ML estimates for materials that may not exist (not simulated directly).

A (310)-oriented surface of NSnSr3 in Pm-3m was studied in ML-r2SCAN, where its specific surface energy equals 0.67 J m⁻². Within ML-r2SCAN, the (111) surface of PaMnSi2 in Cmcm is found to have a specific surface energy of 1.48 J m⁻². The (001) surface of AuRhSe4 in P2/m was studied in ML-r2SCAN+D4, where its specific surface energy equals 0.34 J m⁻². Within ML-r2SCAN+rVV10, a (010)-oriented surface of AlBi2Fe4N4Sr4 in Pc is found to have a specific surface energy of 1.07 J m⁻².